Rough figures, taken from calculations and perturbed at random

When a single Si atom replacing Zr directly beside one Ge atom in place of a host Zr atom in monoclinic ZrO2 is calculated with approximate HSE06, the transition level below conduction band (0/-2) is 1.63 eV.
When a nearest-neighbor pair of Ge at a Si site and substitutional Be on the Si sublattice in 4H-SiC [P63mc] is calculated with approximate HSE06 (remark: Be_Si–Ge_Si(+1) may not be converged; at or just beyond a band edge in HSE06), the transition level above valence band (+1/0) is -0.07 eV.
When the Ga-on-Mg substitution and the N-on-O substitution side by side in MgO [Fm-3m] is calculated with approximate HSE06, the 0/-2 charge-state transition energy above the VBM is 6.45 eV.
We ran approximate HSE06 on a complex of Ti on the Hf sublattice and C on the O sublattice at nearest-neighbour separation in monoclinic HfO2 (remark: C_O–Ti_Hf(+6) may not be converged; the host may rearrange around C_O(+6); C_O(+6) may not be converged) and found that its stabilization energy of the pair in C_O(+6) + Ti_Hf(0) → C_O–Ti_Hf(+6) is 0.7 eV.
When the -1 state of F in interstitial configuration in GeO2 [P3121] (α-quartz) is calculated with approximate r2SCAN, the energy barrier for diffusion (excluding formation) (along [0 0 1]) is 0.12 eV.
We ran approximate HSE06 on Al on Si's site next to B on Si's site in Si2N2O [Cmc21] and found that its complex binding energy with E_F at the conduction band's bottom is -0.89 eV.
When the Al-on-Hf substitution as a nearest neighbour of substitutional Mg on the Hf site in HfZrO4 [Pc] (an ordered alloy) is calculated with approximate HSE06 (remark: the host may rearrange around Al_Hf–Mg_Hf(+1); a lower state of Al_Hf–Mg_Hf(+1) may be missing; the host may rearrange around Al_Hf–Mg_Hf(0)), the transition level below conduction band (+1/0) is 5.11 eV.
We ran approximate HSE06 on fluorine in place of one oxygen atom next to sulfur substituting for oxygen in alpha-quartz SiO2 (remark: F_O–S_O(+1) has rearranged away from the named sites; the host may rearrange around F_O–S_O(+2)) and found that its transition level for +2/+1 relative to the VBM is 0.17 eV.
We ran approximate HSE06 on a single Cl interstitial with one Sb atom in place of a host Si atom as its nearest neighbour in silicon and found that its reaction energy gain for Sb_Si(+1) + Cl_i(0) + e⁻ → Sb_Si–Cl_i(0) is 0.72 eV.
We ran approximate HSE06 on Be on Ga's site next to Ca on Ga's site in β-Ga2O3 and found that its binding energy with pair and constituents neutral is 1.15 eV.
When Sn migration by the vacancy mechanism in Al2O3 [C2/m] (θ-phase, on Al's site, paired with a vacancy of Al, charge -2) is calculated with approximate r2SCAN (remark: The r2SCAN search in the smaller supercell gave a path whose top lies 0.3 eV above this path's highest saddle in that same cell), the activation energy for migration (along [0 1 0]) is 2.64 eV.
We ran approximate HSE06 on the N_i-N_i complex in α-GaN and found that its binding energy when E_F lies at the conduction band's bottom is 0.87 eV.